Machine-learning estimates for possibly hypothetical materials (not calculations)

Calculations on Cd0.3125Mg0.6875Te/Hg0.5Zn0.0625Mg0.4375Te on CdTe(110) with ML-HSE06 + SOC (remark: this method failed a lab check) yield an electron barrier from the first layer into the second of -0.83 eV.